# Machine-learning estimates for real and hypothetical materials (not simulated directly)

[ML-r2SCAN+rVV10] Ge(SH)2S (Imm2, orthorhombic): shear modulus = 10.5 GPa